Properties predicted by machine learning for known or invented materials (not simulated directly):

Sr2CuAg4Al5 [Amm2]
functional: ML-r²SCAN
reflectivity at 650 nm: 58 %

hexagonal YB₂ (101̄1)/cubic Si (110) interface, fit 2
functional: ML-r2SCAN+rVV10
potential step due to the interface dipole: -1.8 eV

Hg₂ZrLi₂Cl₁₀ [P3̄1c]
functional: ML-r2SCAN+rVV10
atomic volume: 24 A^3/atom

Be₄Ni₂TeWO₁₂ [P1]
functional: ML-r2SCAN+U shifted to the HSE06 gap
estimated onset–gap separation (E_onset − E_gap): 0.15 eV

half-Heusler YNiSb (100)/rhombohedral IrF₃ (101̄4) interface
functional: ML-r2SCAN+rVV10
shortest nearest-neighbour distance across the interface: 2.0 angstrom

W₂CuLaSr₄O₁₂ [P2₁]
functional: ML-r²SCAN
minimum lattice thermal conductivity: 1.0 W/m-K

Ni₂YSr₃O₈ [Amm2]
functional: ML-r2SCAN+U
interconnect figure of merit ρλ: 57 ×10⁻¹⁶ Ω m²

U₆PuNa₆ClO₂₂ [P2₁2₁2₁]
functional: ML-r2SCAN+U
energy offset of the next same-spin conduction band: 0.0 eV